Values estimated by a neural network (not simulated directly).

ML-DFT (r2SCAN) run on amorphous B32Fe52Si16 (remark: a learned potential made the glass; the modulus is about 15% above a fully relaxed glass's) finished: Young's modulus = 210 GPa
ML-hybrid DFT (HSE06) run on triclinic RuIr3Ba4F24 (P-1, no. 2) finished: estimated bandgap = 1.77 eV
an ML model of a dielectric-dependent hybrid+SOC run on Ba0.5Sr0.5HfO3/K0.5Ag0.5NbO3 heterojunction (substrate: Sr0.5Pb0.5HfO3(001)) (remark: this method failed a lab check) finished: conduction band discontinuity ΔEc (positive if higher in K0.5Ag0.5NbO3) = -2.60 eV
ML-r2SCAN+rVV10 with HSE06 band edges run on Fm-3m LaMg3(100) on Ia-3 Lu2O3(110) (remark: this method failed a lab check) finished: Ec − EF at the interface = 1.04 eV